melt-quenched amorphous Sb12Si7Ga4Se77 was studied in an ML model of a learned potential, where its density ρ equals 4.34 g/cc.
Within ML-r²SCAN, the (102) surface of SrAgTeF (P4/nmm) is found to have a surface energy γ of 0.45 J/m2.
the CuPdHf(100) surface (I4mm) was studied in ML-r²SCAN, where its work function φ equals 4.23 eV.
Within ML-r2SCAN+rVV10, H13C5NO (P2_12_12_1) is found to have an estimated band gap Eg of 5.82 eV.
monolayer HfSe2 contacted by Cu3Au(111) was studied in ML-r2SCAN+rVV10 with HSE06 band edges (remark: this method failed a lab check), where its barrier height ΦBn equals 0.19 eV.
Within ML-r2SCAN+rVV10, InAgBa3 (Cmcm) is found to have an estimated band gap Eg of 0.00 eV.
Within ML-r2SCAN+rVV10, Au3BaLi2 (Cmcm) is found to have a ΔEf of -0.62 eV atom⁻¹.
Within ML-r2SCAN with HSE06 band edges, Li on Mg's site in MgCrO4 (Cmcm) (remark: further charges may be stable) is found to have an E(0/1-) - E_VBM of 0.88 eV.
a β-Al1.25Ga0.75O3/β-Al0.75In0.5Ga0.75O3 heterostructure, strained to β-Ga2O3 (001) was studied in an ML model of a dielectric-dependent hybrid + SOC (remark: this method failed a lab check), where its VBO (β-Al1.25Ga0.75O3 − β-Al0.75In0.5Ga0.75O3) equals -0.32 eV.
Within ML-HSE06 + SOC, an In0.8125Al0.125Ga0.0625As/In0.6875Ga0.3125As0.6875P0.3125 heterostructure, strained to InAs (001) (remark: this method failed a lab check) is found to have a VBO (In0.8125Al0.125Ga0.0625As − In0.6875Ga0.3125As0.6875P0.3125) of -0.07 eV.
Within ML-RPBE, the (10-12) surface of SrAgN (P63/mmc) is found to have a RPBE adsorption energy of O of 0.15 eV.
Pd3Zr on amorphous ZrO2 with 4.5 O/nm² between them was studied in ML-r²SCAN (remark: a learned potential made the glass), where its unrelaxed Wad equals 3.94 J/m2.
Ti3Re on amorphous HfO2 was studied in ML-r²SCAN (remark: a learned potential made the glass), where its unrelaxed Wad equals 3.78 J/m2.
Within ML-r²SCAN, a Nb/CdSe(000-1) stack is found to have an energy per unit interface area of -0.09 J/m2.
Within ML-r²SCAN, a neutral vacant nitrogen site in GaScN2 (Pmn2_1) (at the N-rich extreme) is found to have an E_form of 3.22 eV.
Within ML-r²SCAN, BaAl4O7 (C2/c) is found to have a r2SCAN-BTE orientationally averaged lattice thermal conductivity at 300 K in the isotopically pure limit of 7.2 W/(m·K).
Ba3PCl3 (Pm-3m) was studied in ML-HSE, where its optical permittivity ε_opt equals 3.96.
trigonal La2O2S(0001) grown on orthorhombic LaOS(201) was studied in ML-r2SCAN+rVV10 (remark: this method failed a lab check), where its work of separation (WoS) equals 0.98 J/m2.
BiVSe (P213) was studied in ML-GGA-PBEsol, where its modulus of elasticity in shear equals 35.6 GPa.
the PtMnO3(01-12) surface (R-3) was studied in an ML model of the study of adsorption in HSE06 (starting from r2SCAN's structures), where its E_ads of NH3 (HSE06) equals -1.47 eV.
Within ML-r²SCAN, PtEuH3 (Pm-3m) is found to have a ΔEf of -0.66 eV atom⁻¹.
PrOCl (P4/nmm) was studied in ML-HSE (remark: 4f levels left out), where its estimated band gap Eg equals 6.03 eV.
a PtSb/CdSe(000-1) stack was studied in ML-r²SCAN, where its energy per unit interface area equals 0.62 J/m2.
Within ML-r²SCAN, HfTi5In7 (Imm2) is found to have a modulus of elasticity in shear of 55 GPa.